These calculated values have been blurred a little, so none is exact.

Density functional theory with approximate r2SCAN+rVV10 with HSE06 band edges puts the barrier height for electrons going from the substrate to the film for PrSF(001) [P4/nmm] deposited on PtP₂(100) [Pa3̄] (remark: 4f levels left out) at about -1.30 eV.
Our approximate r2SCAN+rVV10 estimate of the separation work for NbAs(101) [I4₁md] deposited on CuS(0001) [P6₃/mmc] is 2.3 J m-2.
Method: approximate r2SCAN+rVV10; property: separation work; structure: Pb₂ZrTiO₆(110) [I4mm] [perovskite (100)] deposited on NaLuS₂(101̄4) [R3̄m]; value: about 1.9 J m-2.
With the approximate DFT-HSE06 functional, the charge-state transition level (+/0) referenced to the VBM for a Zn-for-In substitution paired with a Sn-for-In substitution (Zn_In–Sn_In) in bixbyite In₂O₃ works out to 0.34 eV.
For Bi in place of Ge or Si at the interface of Ge on Si(110) (1.59×10¹⁴ per cm²), approximate DFT-HSE06 gives the energy of segregation from the germanium interior to the interface as 0.06 eV.
Property: separation work; system: SrN₆(113) [Fddd] deposited on CaBr₂(110) [Pnnm]; approximate r2SCAN+rVV10 value: about 0.53 J m-2.
For Al for Si in plane 2 (site 2, with 2 Ge and 2 Si as neighbours) at a contact of amorphous Ti0.50(Si,Ge)0.50 on Si0.5Ge0.5, sample 3, the approximate r2SCAN (Ansatz, on VASP's structure) ΔΦ_Bn is 0.40 eV.
With the approximate DFT-r2SCAN functional, the 3D migration barrier for K hopping between interstitial positions in garnet Al₅Y₃O₁₂ (+1 charge state) (remark: 1 of the search's elastic bands or relaxations gave no result, which could hide a lower path) works out to about 1.4 eV.
The approximate HSE06 with spin–orbit coupling prediction for the segregation energy ΔE_seg vs. bulk of As for Ge in the film (site 3, with 5 Ti and 2 Ge as neighbours) at a contact of amorphous Ti0.50Ge0.50 on Ge, sample 1 is -1.01 eV.
The table lists the approximate DFT-HSE06 binding energy of the complex (positive = bound) for neutral pair from neutral constituents for substitutional Sn paired with substitutional Be (Sn_C–Be_C) in cubic diamond (C) as about 5.79 eV.
Question: For C on Si's site next to interstitial F in diamond cubic Si (Fd-3m), what is the metastable charge-state transition level (0/-) under the CBM in approximate DFT-HSE06? Answer: 0.14 eV.
In this work, the binding energy of the complex (positive = bound) for E_F = E_v + E_g/2 for Ca on Zr's site next to Ca on Zr's site in monoclinic ZrO2 (P21/c) at the approximate DFT-HSE06 level is -0.9 eV.
Within the approximate r2SCAN (VASP, unrelaxed) approximation, the ΔΦ_Bn for a-Ti₀.₅₀Ge₀.₅₀/Ge interface model 1 with Sn_Ge in plane 2 (site 2, 4 Ge in the first shell) takes the value 0.05 eV.
Modelling Ti-vacancy-assisted migration of Ti-site Ta in TiN with approximate DFT-r2SCAN, one finds that the highest transition-state energy among solute hops is about 4.5 eV.
